Output of a DFT surrogate for possibly hypothetical materials (not simulated directly)

With ML-DFT-r2SCAN, we obtain for Au1 Nb1 Sn1 (F-43m, cubic) a theoretical minimum κ_L of 0.58 W/m-K.
Calculations on Bi1 La3 O6 (P2/m, monoclinic) with ML-DFT-r2SCAN yield a theoretical minimum κ_L of 0.79 W/m-K.
Calculations on Mn3NbAg2Sb2O14 (Cm) with ML-DFT-r2SCAN yield a theoretical minimum κ_L of 1.3 W/m-K.
Calculations on Bi2 Cu1 O6 Sn1 (P2_1/m, monoclinic) with ML-DFT-r2SCAN yield a theoretical minimum κ_L of 0.9 W/m-K.
Calculations on Bi1 O6 Sb1 Sr2 (R-3, rhombohedral) with ML-DFT-r2SCAN yield a theoretical minimum κ_L of 1.0 W/m-K.
With ML-DFT-r2SCAN, we obtain for Hf1 Pd6 Sc2 Zr3 (C2/m, monoclinic) (remark: probably metallic, and in good metals electrons carry most of the heat) a theoretical minimum κ_L of 0.67 W/m-K.
With ML-DFT-r2SCAN, we obtain for La1 Nb1 Si2 Ta1 (I-4m2, tetragonal) (remark: probably metallic, and in good metals electrons carry most of the heat) a theoretical minimum κ_L of 0.82 W/m-K.
With ML-DFT-r2SCAN, we obtain for B11 Fe1 Y7 (P1, triclinic) (remark: probably metallic, and in good metals electrons carry most of the heat) a theoretical minimum κ_L of 1.5 W/m-K.
Calculations on CuMgNbS4 (Imma) with ML-DFT-r2SCAN (remark: probably metallic, and in good metals electrons carry most of the heat) yield a theoretical minimum κ_L of 0.9 W/m-K.
With ML-DFT-r2SCAN, we obtain for MnFeNi4Pd2 (I4/mmm) (remark: probably metallic, and in good metals electrons carry most of the heat) a theoretical minimum κ_L of 1.2 W/m-K.
Calculations on Al6 Ge5 Rh1 (Cmmm, orthorhombic) with ML-DFT-r2SCAN (remark: probably metallic, and in good metals electrons carry most of the heat) yield a theoretical minimum κ_L of 0.9 W/m-K.
Calculations on As1 Co1 Rh1 (Pnma, orthorhombic) with ML-DFT-r2SCAN (remark: probably metallic, and in good metals electrons carry most of the heat) yield a theoretical minimum κ_L of 1.0 W/m-K.
Calculations on ordered Hg0.5Zn0.5O (Pmn2_1, orthorhombic) with ML-r²SCAN+rVV10 yield a theoretical minimum κ_L of 0.64 W/m-K.
With ML-DFT-r2SCAN, we obtain for Al8 In2 Nb3 V2 (Amm2, orthorhombic) (remark: probably metallic, and in good metals electrons carry most of the heat) a theoretical minimum κ_L of 1.2 W/m-K.
Calculations on In1 Ni2 Pt3 Sr3 (Amm2, orthorhombic) with ML-DFT-r2SCAN (remark: probably metallic, and in good metals electrons carry most of the heat) yield a theoretical minimum κ_L of 0.53 W/m-K.
With ML-DFT-r2SCAN, we obtain for S1 Te1 W1 (F-43m, cubic) a theoretical minimum κ_L of 0.52 W/m-K.
With ML-DFT-r2SCAN, we obtain for B1 Ba1 Mn2 (P6_3/mmc, hexagonal) (remark: probably metallic, and in good metals electrons carry most of the heat) a theoretical minimum κ_L of 0.61 W/m-K.
With ML-DFT-r2SCAN, we obtain for Ba2Sr5 (C2/c) (remark: probably metallic, and in good metals electrons carry most of the heat) a theoretical minimum κ_L of 0.21 W/m-K.
With ML-r²SCAN+rVV10, we obtain for Tl3TaS4 (I-43m) a theoretical minimum κ_L of 0.26 W/m-K.
Calculations on Cr1 Sc1 Si1 Zr1 (F-43m, cubic) with ML-DFT-r2SCAN (remark: probably metallic, and in good metals electrons carry most of the heat) yield a theoretical minimum κ_L of 1.0 W/m-K.
Calculations on MgSbPd4Ga2 (P4/mmm) with ML-DFT-r2SCAN (remark: probably metallic, and in good metals electrons carry most of the heat) yield a theoretical minimum κ_L of 0.68 W/m-K.
Calculations on Rb2ReF8 (Pnma) with ML-DFT-r2SCAN yield a theoretical minimum κ_L of 0.50 W/m-K.
With ML-r²SCAN+U, we obtain for O26 P3 Pt4 Si6 (Ima2, orthorhombic) a theoretical minimum κ_L of 1.1 W/m-K.
With ML-r²SCAN+U, we obtain for O3 V1 Zr1 (Pnma, orthorhombic) a theoretical minimum κ_L of 1.7 W/m-K.
Calculations on As2 Ge1 La10 P3 (I4/mcm, tetragonal) with ML-DFT-r2SCAN (remark: probably metallic, and in good metals electrons carry most of the heat) yield a theoretical minimum κ_L of 0.49 W/m-K.
With ML-DFT-r2SCAN, we obtain for Ge1 La1 O6 Sb1 (I4/mmm, tetragonal) a theoretical minimum κ_L of 1.3 W/m-K.
Calculations on Mg2CdTe3 (Cc) with ML-r²SCAN+rVV10 yield a theoretical minimum κ_L of 0.37 W/m-K.
Calculations on O5 S2 Y2 Zr2 (I4/mmm, tetragonal) with ML-DFT-r2SCAN yield a theoretical minimum κ_L of 1.2 W/m-K.
With ML-DFT-r2SCAN, we obtain for Ge1 P1 Pt2 (Pmc2_1, orthorhombic) (remark: probably metallic, and in good metals electrons carry most of the heat) a theoretical minimum κ_L of 0.72 W/m-K.
With ML-r²SCAN+rVV10, we obtain for Ba2 La1 Se4 Y1 (P2/m, monoclinic) (remark: probably metallic, and in good metals electrons carry most of the heat) a theoretical minimum κ_L of 0.52 W/m-K.
Calculations on Al1 Fe1 Tc1 (I4mm, tetragonal) with ML-DFT-r2SCAN (remark: probably metallic, and in good metals electrons carry most of the heat) yield a theoretical minimum κ_L of 1.4 W/m-K.
Calculations on O6 Pt1 Se1 Zn1 (P-31c, trigonal) with ML-DFT-r2SCAN yield a theoretical minimum κ_L of 1.4 W/m-K.